# Output of a DFT surrogate for possibly hypothetical materials (not simulated directly)

- As3Se2 (R-3m): ML-r²SCAN+rVV10 compression modulus 41.1 GPa
- Sr9CaMg2S12 (Cmmm): ML-hybrid DFT (HSE06) predicted band gap 3.55 eV